Surrogate-model predictions

## film of LaCuO$_{2}$ (01$\bar{1}$2) on CdGeAs$_{2}$ (100)
estimated r2SCAN+rVV10 results
work of separation: 0.87 J/m²

## film of Pt (111) on CuS$_{2}$ (100)
estimated r2SCAN+rVV10 results
work of separation: 1.85 J/m²

## film of LaPt$_{2}$ (100) on SrPd$_{5}$ (10$\bar{1}$0)
estimated r2SCAN+rVV10 results
work of separation: 3.55 J/m²

## Pm-3m FeNi3(100) on P21/c ZnAs2(100)
estimated r2SCAN+rVV10 results
remark: this method failed a lab check: work of separation
work of separation: 2.31 J/m²

## film of CuAl$_{2}$ (110) on NbSi$_{2}$ (0001)
estimated r2SCAN+rVV10 results
work of separation: 3.24 J/m²

## Pnma Sr2Si(100) on P63mc AlN(10-10)
estimated r2SCAN+rVV10 results
work of separation: 1.51 J/m²

## Rh (001) on Li$_{3}$PO$_{4}$ (010)
estimated r2SCAN+rVV10 results
remark: this method failed a lab check: a work of adhesion's change between two substrates
work of separation: 0.82 J/m²

## film of MoSe$_{2}$ (0001) on CaMg$_{2}$As$_{2}$ (0001)
estimated r2SCAN+rVV10 results
work of separation: 0.43 J/m²

## Cu2ZnGeS4 (001) [I-42m] on top of BaSe (100) [Fm-3m]
estimated r2SCAN+rVV10 results
work of separation: 0.65 J/m²

## film of Sm (0001) on TaSi$_{2}$ (10$\bar{1}$0)
estimated r2SCAN+rVV10 results
work of separation: 3.28 J/m²

## film of V$_{2}$AlC (0001) on Ca (100)
estimated r2SCAN+rVV10 results
work of separation: 2.14 J/m²

## Aem2 Ta3S2(010) on Cmcm ScGe2(021)
estimated r2SCAN+rVV10 results
work of separation: 0.63 J/m²